ML estimates for possibly hypothetical materials (not calculations).

formula, space group, case, method, remark, result
HfS2(0001) grown on SnSb2Te4(0001), -, -, ML-r²SCAN+rVV10 with HSE06 band edges, -, barrier height for holes going from HfS2 to SnSb2Te4 -1.7 eV
Bi2Na3Sn, Fmmm, -, ML-r²SCAN+rVV10, -, ħω_p 5.0 eV
Ti2AlC(0001) deposited on NiAl(110), -, -, ML-r²SCAN+rVV10, this method failed a lab check, work of separation 4.2 J m-2
Cu3GeSe4, I-42m, -, ML-r²SCAN, -, shear elastic modulus 26 GPa
Se4Tl3V, Pmn2_1, -, ML-HSE06, -, predicted E_gap 1.8 eV
(11-23)-oriented Mg32S6Se25Te surface, P3m1, from the bulk band edges, ML-HSE06, -, IP 6.1 eV
(102)-oriented In6Sr surface, P4/nbm, -, ML-r²SCAN, -, surface energy per unit area 0.5 J m-2
BeGe2MgN4, I-4, V(Mg) defect, ML-HSE06, further charges may be stable, (0/−) thermodynamic transition level above the valence band edge 1.4 eV
CoHo2O14S2W2, P-1, -, ML-r²SCAN+U and HSE06, -, ε_inf 3.5
VSi2 on InGaAs2(001), -, -, ML-r²SCAN, -, interface energy per unit area 1.6 J m-2
Se4Sr3Zn, P-43m, -, ML-r²SCAN+rVV10, -, direction-averaged coefficient of linear thermal expansion (CLTE) at room temperature 7 10⁻⁶/K
Br13C9N5O5, P2_1, -, ML-r²SCAN+rVV10, -, electron effective mass m* 9 m₀
a-Hf0.6Nb0.4O2.2 in contact with Si, -, -, ML-r²SCAN with hybrid band edges, a learned potential made the glass; this method failed a lab check, barrier height for electrons going from Si to Hf0.6Nb0.4O2.2 0.6 eV
(131)-oriented AsOSe4 surface, C2/m, -, ML-r²SCAN+rVV10, -, work function 5.4 eV
Cs2MoO12U3, R-3m, -, ML-HSE06, -, ε_inf 4.3
Fe0.66C0.16B0.13Mo0.05 glass, -, -, ML-r²SCAN, a learned potential made the glass, energy of formation ΔE_f 0.2 eV atom⁻¹
(100)-oriented GaO8Ti2V surface, Pmma, -, ML-r²SCAN, -, surface energy per unit area 0.7 J m-2
(001)-oriented Re3Y5 surface, P4/mmm, -, ML-r²SCAN, -, surface energy per unit area 0.7 J m-2
(110)-oriented AuRh3Sc4 surface, P4/mmm, -, ML-r²SCAN, -, surface energy per unit area 1.5 J m-2
AlP(110) with an IrGa overlayer, -, -, ML-r²SCAN, -, interface energy per unit area 0.6 J m-2
"rhombohedral InSe(0001) covered by ZrH2(101), coincidence cell 2", -, -, ML-r²SCAN+rVV10 with HSE06 band edges, this method failed a lab check, n-type Schottky barrier height -0.1 eV
Mg2Pt2Al, C2/c, (110) surface, "ML-BEEF-vdW, on RPBE's structures", -, energy of adsorption E_ad of oxygen at the BEEF-vdW level -1.1 eV
"Si(001) with a Ta3B4 overlayer, with segregated P", -, -, ML-r²SCAN with HSE06 band edges, this method failed a lab check, n-type Schottky barrier height 0.4 eV
"a-Al2O3 covered by largely disordered W3Ba, interfacial oxygen 7 nm⁻²", -, -, ML-r²SCAN, a learned potential made the glass, ideal work of separation with unrelaxed surfaces 2.0 J m-2
(100)-oriented N3Nb2 surface, Pnma, -, ML-r²SCAN, -, *NH3 adsorption energy ΔE from r2SCAN -1.3 eV
amorphous Si0.96Ta0.04Ox, -, -, ML-r²SCAN, a learned potential made the glass, per-atom formation energy -2.9 eV atom⁻¹
C18H24N2O4, P-1, K(C) defect, ML-r²SCAN with HSE06 band edges, further charges may be stable, (0/−) thermodynamic transition level above the valence band edge 2.5 eV
Pnnm CaCl2(010) on Fm-3m CrN(100), -, -, ML-r²SCAN+rVV10, this method failed a lab check, work of separation 0.5 J m-2
CoMg14O16V, Pmmm, "Mg and V on each other's sites, charge: 0", ML-r²SCAN+U, -, energy cost of swapping two nearby atoms -0.2 eV
Cs4Ga12P4PtSb6, R-3, -, ML-r²SCAN, -, shear elastic modulus 33 GPa
(100)-oriented S7Sc4 surface, P-42m, -, ML-r²SCAN+rVV10, -, work function 4.9 eV
Co3H16N10ZnZr10, P-1, -, ML-r²SCAN+rVV10, -, bulk modulus B 131 GPa